compound & space group & system & theory & result \\
\hline
Li2MgZn5WO10 & P-1 & - & ML-DFT-r2SCAN & vibrational free energy (298 K) 37 meV/atom \\
GeMnSeO4 & P4122 & at T = 300 K & ML-r2SCAN+U & lattice thermal conductivity 5.2 W/(m K) \\